ML-r2SCAN+rVV10 gives K3NaTl2Cl6 in C2/m an estimated VBM–CBM gap of 4.18 eV.